Surrogate-model predictions

Compound  Symmetry  Case  Functional  Remark  Result
beta-Si3N4  P63/m  complex of a Ge atom occupying a Si site and P in place of one Si atom  ML-estimated HSE06  shallow levels aren't counted  E(-3/-5) − E_VBM 5.65 eV
h-BN  -  nearest-neighbor pair of yttrium in place of one boron atom and gallium at a nitrogen site  ML-estimated HSE06  shallow levels aren't counted  ε(+2/+1) above the valence band maximum 1.89 eV
zinc-blende InP  -  As_In-Cu_i pair  ML-HSE06  shallow levels aren't counted  +3/+2 charge-state transition energy above the VBM 0.19 eV
hexagonal La2O3  -  Al on La's site next to B on La's site  ML-HSE06  -  binding energy (positive if they attract) (between neutral defects) 0.35 eV
silicon  -  Cr_i-Cr_i pair  estimated HSE06  -  reaction energy gain for Cr_i(0) + Cr_i(0) → Cr_i–Cr_i(0) 0.98 eV
bixbyite Y2O3  -  Hf on Y's site next to Sc on Y's site  ML-estimated HSE06  -  complex binding energy, Hf_Y(0) + Sc_Y(0) → Hf_Y–Sc_Y(0) 0.19 eV
cubic CdTe  -  complex of one Cu atom in an interstitial position and a vacancy on the Te sublattice at nearest-neighbour separation  ML-HSE06  -  neutral-state association energy 0.61 eV
HfO2  Pca21  1NN complex of an empty Hf lattice site with O at an interstitial site  surrogate HSE06  shallow levels aren't counted  energy of the -2/-4 transition above the valence band top 2.31 eV
quartz-type GeO2  -  Ga in interstitial configuration in charge state -1  estimated HSE06  -  migration energy 1.2 eV
ZnSe  F-43m  migration of interstitial Mo, zinc-blende, charge +2  ML-r2SCAN  -  migration barrier 0.95 eV
wurtzite AlN  -  Hf on Al's site next to I on N's site  surrogate HSE06  -  association energy for Hf_Al(-1) + I_N(0) → Hf_Al–I_N(-1) 1.36 eV
β-Ga2O3  -  complex of a single N atom replacing O and the Al-on-Ga substitution at nearest-neighbour separation  estimated HSE06  shallow levels aren't counted  +1/0 ionization level above the VBM 1.67 eV
rutile SnO2  P42/mnm  complex of niobium in place of one tin atom and a beryllium interstitial  ML-predicted HSE06  -  binding energy (positive if they attract) (Fermi level at the valence band's top) -0.6 eV
monoclinic ZrO2  P21/c  selenium replacing an oxygen atom paired with silicon replacing a zirconium atom  ML-HSE06  shallow levels aren't counted  0/-2 charge-state transition energy above the VBM 5.05 eV
zinc-blende GaSb  -  Sc(Ga) diffusing via V(Ga) carrying total charge +3  ML-r2SCAN  -  migration barrier 1.71 eV
α-quartz SiO2  -  C substituting for O next to Ca occupying one Si site  estimated HSE06  shallow levels aren't counted  charge transition level (-1/-2) below the conduction band minimum 2.02 eV
Al2O3  R-3c  interstitial Au diffusion, corundum, charge +3  ML-r2SCAN  -  long-range migration barrier 2.66 eV
4H-SiC  -  interstitial Be immediately neighbouring one Ti atom in place of a host Si atom  ML-estimated HSE06  -  binding energy for all-neutral constituents 0.79 eV
anatase TiO2  -  F on the O sublattice and Sb occupying one Ti site on neighbouring sites  surrogate HSE06  -  binding energy (positive if they attract) (F_O(+1) + Sb_Ti(+1) → F_O–Sb_Ti(+2)) -0.19 eV
cubic diamond (C)  -  single Cr interstitial next to the As_C substitutional defect  ML-estimated HSE06  -  binding energy of the complex formed via As_C(+1) + Cr_i(0) → As_C–Cr_i(+1) 1.26 eV
GaAs  F-43m  interstitial Fe diffusion, zinc-blende, charge +2  ML-estimated r2SCAN  -  long-range migration barrier 0.54 eV
wurtzite ZnO  P63mc  Li atom occupying a Zn site next to Sr in place of one Zn atom  ML-HSE06  -  energy gain upon Li_Zn(-1) + Sr_Zn(0) → Li_Zn–Sr_Zn(-1) 0.1 eV
wurtzite GaN  -  In replacing a Ga atom paired with a vacancy on the Ga site  ML-predicted HSE06  -  binding energy (positive if they attract) (In_Ga(0) + v_Ga(-2) → In_Ga–v_Ga(-2)) 0.12 eV
germanium  -  nearest-neighbour pair of Te at a site normally held by Ge and a vacancy left by a missing Ge atom  ML-estimated HSE06  -  binding energy (attraction positive) for Te_Ge(+2) + v_Ge(-4) → Te_Ge–v_Ge(-2) 2.7 eV